Machine-learning estimates, not calculations

At the ML-predicted r²SCAN+rVV10 level, Bi(0001) deposited on CaSnO₃(001) (orthorhombic perovskite type) (remark: this method failed a lab check: a work of adhesion's change between two substrates) shows a W_sep of 0.47 J/m².

According to ML-predicted r²SCAN+rVV10, Ce(001) deposited on MgGa₂O₄(001) (spinel type) (remark: this method failed a lab check: a work of adhesion's change between two substrates) has a W_sep of 1.56 J/m².

At the ML-predicted r²SCAN+rVV10 level, a NiMnSb(100)/PbTe(100) stack (remark: this method failed a lab check: work of separation) shows a W_sep of 1.53 J/m².

At the ML-predicted r²SCAN+rVV10 level, a LaSn₃(100)/Co₂Si(001) stack shows a W_sep of 2.57 J/m².

At the ML-predicted r²SCAN+rVV10 level, P-3m1 CaMg2Bi2(0001) on Pnma Sr2Ge(010) shows a W_sep of 1.14 J/m².

According to ML-predicted r²SCAN+rVV10, a ThNi₂(10-10)/LaSeF(10-12) stack (remark: this method failed a lab check: work of separation) has a W_sep of 1.89 J/m².

At the ML-predicted r²SCAN+rVV10 level, an Al(100)/Mo₃Ge(110) stack shows a W_sep of 4.58 J/m².

At the ML-predicted r²SCAN+rVV10 level, NiAl(110) deposited on MgWO₄(−111) (wolframite type) (remark: this method failed a lab check: a work of adhesion's change between two substrates) shows a W_sep of 0.93 J/m².